crystal	functional	remark	E$_c$ − E$_F$ at the interface [eV]
monolayer WSSe (S side down) on Sn(100)	ML-r²SCAN+rVV10 with HSE06 band edges	this method failed a lab check	0.49
monolayer SnSe on Ir(111)	ML-r²SCAN+rVV10 with HSE06 band edges	this method failed a lab check	0.77
monolayer PtSe2 on Cd(10-10)	ML-r²SCAN+rVV10 with HSE06 band edges	this method failed a lab check	0.68
TaC (100) contact to ML PdSe$_2$	ML-r²SCAN+rVV10 with HSE06 band edges	this method failed a lab check	0.77
monolayer Bi2Te3 on ZrC(100)	ML-r²SCAN+rVV10 with HSE06 band edges	this method failed a lab check	-0.75
NbS$_2$ contact to ML PdS$_2$	ML-r²SCAN+rVV10 with HSE06 band edges	this method failed a lab check	1.66
ZrSiS contact to ML WSe$_2$	ML-r²SCAN+rVV10 with HSE06 band edges	this method failed a lab check	1.35
TiTe$_2$ contact to ML PbI$_2$	ML-r²SCAN+rVV10 with HSE06 band edges	this method failed a lab check	0.78
Nb (110) contact to ML GaSe	ML-r²SCAN+rVV10 with HSE06 band edges	this method failed a lab check	1.47
Ag (111) contact to ML GeS	ML-r²SCAN+rVV10 with HSE06 band edges	this method failed a lab check	0.90
ZrSiS contact to ML PtTe$_2$	ML-r²SCAN+rVV10 with HSE06 band edges	this method failed a lab check	0.85
Al (100) contact to ML GaS	ML-r²SCAN+rVV10 with HSE06 band edges	this method failed a lab check	0.84
Hf (0001) contact to ML WSe$_2$	ML-r²SCAN+rVV10 with HSE06 band edges	this method failed a lab check	0.71
AuIn$_2$ (111) contact to ML HfSe$_2$	ML-r²SCAN+rVV10 with HSE06 band edges	this method failed a lab check	0.21
Re (10$\bar{1}$0) contact to ML InSe	ML-r²SCAN+rVV10 with HSE06 band edges	this method failed a lab check	1.05
NbS$_2$ contact to ML BiOBr	ML-r²SCAN+rVV10 with HSE06 band edges	this method failed a lab check	1.37